Surrogate-model predictions for possibly hypothetical materials:

## orthorhombic Ti2AgBa2 (Immm, no. 71)
ML-r²SCAN results
predicted E_gap: 0.00 eV